ML estimates for possibly hypothetical materials (not simulated directly)

With ML-r2SCAN+rVV10 with HSE06 band edges, we obtain for a film of Al (001) on rhombohedral trifluoride-type AlF3 (01−12) a Φ_Bn of 1.8 eV.
With ML-r2SCAN+rVV10 with HSE06 band edges, we obtain for Pt(001) on MgAl2O4(001) (spinel structure) a Φ_Bn of 4.0 eV.
With ML-r2SCAN+rVV10 with HSE06 band edges, we obtain for a film of Ni (001) on rock salt-type BaO (001) a Φ_Bn of 1.1 eV.
With ML-r2SCAN+rVV10 with HSE06 band edges, we obtain for a film of Bi (0001) on X2 oxyorthosilicate-type Y2SiO5 (001) a Φ_Bn of 3.6 eV.
Calculations on Ce(001) on CaWO4(001) (scheelite structure) with ML-r2SCAN+rVV10 with HSE06 band edges yield a Φ_Bn of 0.8 eV.
Calculations on Na(110) on LaPO4(010) (monazite structure) with ML-r2SCAN+rVV10 with HSE06 band edges yield a Φ_Bn of 1.9 eV.
With ML-r2SCAN+rVV10 with HSE06 band edges, we obtain for a film of Os (0001) on orthorhombic perovskite-type SrHfO3 (001) a Φ_Bn of 2.2 eV.
With ML-r2SCAN+rVV10 with HSE06 band edges, we obtain for a film of RuAl (110) on K-terminated cubic perovskite-type KMgF3 (001) a Φ_Bn of 4.9 eV.
With ML-r2SCAN+rVV10 with HSE06 band edges, we obtain for Sn(100) on LiGaO2(100) (β-NaFeO2 structure) a Φ_Bn of 1.6 eV.
Calculations on Os(0001) on SiC(11−20) (4H structure) with ML-r2SCAN+rVV10 with HSE06 band edges yield a Φ_Bn of 1.7 eV.
With ML-r2SCAN+rVV10 with HSE06 band edges, we obtain for a film of Cu (001) on matlockite-type LaOBr (001) a Φ_Bn of 1.3 eV.
With ML-r2SCAN+rVV10 with HSE06 band edges, we obtain for Cu(111) on CaO(001) (rock salt structure) a Φ_Bn of 2.8 eV.
Calculations on a film of Pt3Sn (111) on orthorhombic perovskite-type LaGaO3 (010) with ML-r2SCAN+rVV10 with HSE06 band edges yield a Φ_Bn of 3.3 eV.
With ML-r2SCAN+rVV10 with HSE06 band edges, we obtain for Cu(001) on CdF2(111) (fluorite structure) a Φ_Bn of 0.4 eV.
With ML-r2SCAN+rVV10 with HSE06 band edges, we obtain for a film of Cu3Au (111) on TiO2 (101) (anatase type) a Φ_Bn of 0.2 eV.
Calculations on a film of Ru (0001) on baryte-type BaSO4 (001) with ML-r2SCAN+rVV10 with HSE06 band edges yield a Φ_Bn of 4.0 eV.